Machine-learning estimates, not calculations

c-In2O3, Fe on In's site next to Fe on In's site
functional: estimated HSE06
remark: shallow levels aren't counted
transition level below conduction band (0/-1): 0.08 eV

wurtzite GaN, nearest-neighbour pair of a single Li interstitial and a single W atom replacing Ga
functional: ML-predicted HSE06
remark: shallow levels aren't counted
+2/+1 thermodynamic level below the CBM: 0.84 eV